Crystal	Symmetry	System	Theory	Close anti-site pair energy [eV]
LaNiSi	P-6m2	Ni and Si on each other's sites, charge: 0	ML-r2SCAN	0.8
SrCo2As2	No. 139	pair of As_Co and Co_As antisite defects, charge: 0	ML-r2SCAN	3.8
Ta5Ti2Zn3Re2Os2	No. 225	pair of Os_Re and Re_Os antisite defects, charge: 0	ML-r2SCAN	-0.3
LaMnGe	P-6m2	Mn and Ge on each other's sites, charge: 0	ML-r2SCAN	1.6
AuPt3	No. 221	pair of Pt_Au and Au_Pt antisite defects, charge: 0	ML-r2SCAN	0.2
Li6MgPb2	P-3m1	Pb and Li on each other's sites, charge: 0	ML-r2SCAN	1.7
Cd3TeS2	No. 9	pair of Cd_S and S_Cd antisite defects, charge: 0	ML-r²SCAN+rVV10	4.3
MgFe2O4	No. 227	pair of Fe_Mg and Mg_Fe antisite defects, charge: 0	ML-r²SCAN+U	0.6
Zr3FeRu2	No. 123	pair of Fe_Ru and Ru_Fe antisite defects, charge: 0	ML-r2SCAN	-0.1
Sc4TiFe2Co24B18	No. 8	pair of Fe_Ti and Ti_Fe antisite defects, charge: 0	ML-r2SCAN	0.2
HfP2O7	No. 205	pair of O_Hf and Hf_O antisite defects, charge: 0	ML-r2SCAN	11.2
BeMn2Sb2	No. 164	pair of Mn_Be and Be_Mn antisite defects, charge: 0	ML-r²SCAN+rVV10	0.7
VS2	No. 157	S–V exchange defect, charge: 0	ML-r2SCAN	4.4
KSbS2	No. 2	pair of K_Sb and Sb_K antisite defects, charge: 0	ML-r²SCAN+rVV10	0.7
Bi2SiO5	No. 85	pair of Bi_Si and Si_Bi antisite defects, charge: 0	ML-r2SCAN	2.9
Na2Cu12Al5	R-3m	Al and Cu on each other's sites, charge: 0	ML-r2SCAN	0.2
HfTa5N10	Amm2	Hf and Ta on each other's sites, charge: 0	ML-r2SCAN	-0.4
Y2MgSi2	No. 127	pair of Mg_Y and Y_Mg antisite defects, charge: 0	ML-r2SCAN	2.0
C3Se	No. 82	pair of Se_C and C_Se antisite defects, charge: 0	ML-r2SCAN	5.4
Ca2Mn3As3	No. 187	pair of As_Mn and Mn_As antisite defects, charge: 0	ML-r2SCAN	4.0
Co5GaZn2B2	P4/mbm	Zn and Ga on each other's sites, charge: 0	ML-r2SCAN	0.3
Lu6TeO12	No. 148	pair of Lu_Te and Te_Lu antisite defects, charge: 0	ML-r2SCAN	3.1
Ca5Ag3	No. 193	pair of Ag_Ca and Ca_Ag antisite defects, charge: 0	ML-r²SCAN+rVV10	1.4
Sr2GaWO6	No. 14	pair of Ga_W and W_Ga antisite defects, charge: 0	ML-r²SCAN+U	0.5
SrLa2Si3O10	P21/m	Sr and La on each other's sites, charge: 0	ML-r2SCAN	1.0
LiEu4B3Sb6	No. 229	pair of Eu_Li and Li_Eu antisite defects, charge: 0	ML-r2SCAN	1.0
YTe3	No. 63	pair of Te_Y and Y_Te antisite defects, charge: 0	ML-r²SCAN+rVV10	2.1
Mo3C2	No. 127	pair of C_Mo and Mo_C antisite defects, charge: 0	ML-r2SCAN	8.9
Al4Ir2O9	No. 8	pair of Ir_O and O_Ir antisite defects, charge: 0	ML-r2SCAN	7.9
GdNi2Ge2	I4/mmm	Gd and Ni on each other's sites, charge: 0	ML-r2SCAN	3.9
In5Fe6Ni2Au6	No. 223	pair of Ni_Fe and Fe_Ni antisite defects, charge: 0	ML-r2SCAN	0.0
orthorhombic MnSb2S4	-	pair of Sb_Mn and Mn_Sb antisite defects, charge: 0	ML-r2SCAN	0.9